ML estimates (not first-principles results).

ML-r2SCAN+rVV10 with HSE06 band edges predicts that Fm$\bar{3}$m YN(100) deposited on R$\bar{3}$m RbLaSe$_2$(10$\bar{1}$4) has a conduction band lineup (film measured from the substrate) of -0.95 eV.
ML-r2SCAN+U predicts that PrMnO$_3$ in Pnma has a tensile modulus of 188 GPa.